Surrogate-model predictions for real and hypothetical materials (not simulated directly).

formula, symmetry, theory, remark, result
V(110) on TaN-ended Ta2N(10−11) (ε-Fe2N structure), -, ML-r2SCAN+rVV10, this method failed a lab check, work of separation 4.3 J/m²
amorphous Al62As38 oxide, -, ML-r2SCAN meta-GGA, a learned potential made the glass, formation energy per atom -2.7 eV per atom
monoclinic H35C20S2N3O8, P2_1, ML-r2SCAN meta-GGA, -, ion-clamped dielectric constant 2.5
"β-AlGaO3–β-AlIn0.5Ga0.5O3 heterointerface, pseudomorphic on β-Al0.25In0.25Ga1.5O3(−201)", -, an ML model of a dielectric-dependent hybrid + SOC, this method failed a lab check, CBO (second layer − the first layer) -0.4 eV
"SiGe (93.75% Ge)–Si0.8125Ge0.0625Sn0.125 heterointerface, pseudomorphic on Si0.90625Ge0.09375(001)", -, ML-HSE06 + SOC, this method failed a lab check, CBO (second layer − the first layer) -0.4 eV
"P2O5–Al2O3–B2O3 glass (51 mol% P2O5, 27 mol% Al2O3, 22 mol% B2O3)", -, ML-r2SCAN+rVV10, a learned potential made the glass, formation energy per atom -2.6 eV per atom
MnAlAs4Au2F12, C2/m, ML-r2SCAN meta-GGA, -, total (electronic + ionic) dielectric constant 7
cubic Zr3TcIr2Rh3 (1 1 0) surface, F-43m, ML-RPBE, -, RPBE-calculated hydrogen adsorption energy ΔE_H* -0.8 eV